Machine-learning estimates, not calculations

crystal; space group; system; method; result
HfZrO4; Pc; interstitial iron diffusion, ordered ferroelectric, charge +3; ML-r2SCAN; kinetic barrier to long-range diffusion 2.53 eV
fcc Cu; -; P_Cu + V_Cu complex; estimated r2SCAN; migration energy 0.83 eV
wurtzite GaN; -; +4 state of the O_N-V_N pair; ML-estimated r2SCAN; migration barrier 2.28 eV
rhombohedral LaAlO3; -; Au atom at an interstitial site [-1]; surrogate r2SCAN; migration energy 1.13 eV
Ga2O3; -; Re_Ga–V_Ga pair in the -3 charge state, β-phase; estimated r2SCAN; kinetic barrier to long-range diffusion 2.68 eV
AlN; -; Ta_i, q = +3, wurtzite; ML-predicted r2SCAN; migration barrier 1.85 eV
Nb; -; B_i, bcc; ML-estimated r2SCAN; migration barrier 1.12 eV
LiTaO3; R3c; Si_int carrying total charge +2, rhombohedral; ML-predicted HSE06; hopping barrier for long-range diffusion 1.56 eV